| compound | symmetry | functional | reflectance (550 nm) [%] |
|---|---|---|---|
| ordered NiSe0.5S0.5 | P-4m2, #115 | ML-r²SCAN | 63.4 |
| Ag4Lu3Ni6Si3 | Im-3m, #229 | ML-r²SCAN | 55.5 |
| Cr2Mg3Ru | R-3m, #166 | ML-r²SCAN | 54.4 |
| AlMn5Ni14 | C2/c, #15 | ML-r²SCAN | 58.8 |
| Ir4MnPd3 | I4/mmm, #139 | ML-r²SCAN | 73.1 |
| In2MgPd5 | I4/mmm, #139 | ML-r²SCAN | 59.0 |
| Al2RuIn4 | C2/m | ML-r²SCAN | 59.4 |
| VB3 | Amm2 | ML-r²SCAN | 51.1 |